Machine-learned estimates follow: all values approximate what the named method would give, and none is a calculation or measurement. Some random noise has been added.

For a system consisting of an indium–silicon defect pair (In_Ti–Si_O) in anatase TiO2 (I41/amd, tetragonal), the ML-predicted HSE06 binding energy (positive if they attract) (between neutral defects) is 0.9 eV.
ML-predicted HSE06 puts the binding energy (positive if they attract) (between neutral defects) for Zn on W's site next to interstitial S in 2H-WSe2 (P63/mmc) at about 0.8 eV.
Modelling substitutional sulfur on the Se site as a nearest neighbour of a single sodium atom replacing W in 1L WSe$_2$ with ML-predicted HSE06, one finds that the neutral-pair binding energy is 0.4 eV.
According to ML-predicted HSE06, the binding energy (positive = bound) for neutral defects for a nearest-neighbor O$_{i}$–Ag$_{i}$ pair in alpha-quartz silicon(IV) oxide equals 3.2 eV.
For the vacancy-Ni pair (Vac(Al)–Ni(i)) in AlAs, we find the ML-predicted HSE06 binding energy (positive if they attract) (between neutral defects) to be about 3.6 eV.
With ML-predicted HSE06, the complex binding energy for neutral pair from neutral constituents (energy cost of separating the pair) for Sb on O's site next to interstitial H in rutile TiO2 (P42/mnm) is 0.01 eV.
Based on ML-predicted HSE06, the binding energy E_b for neutral defects (> 0 is attractive) for the complex formed by Zr in an interstitial position and Al in an interstitial position in tungstenite (S2W) (P63/mmc, No. 194) is estimated at 0.6 eV.
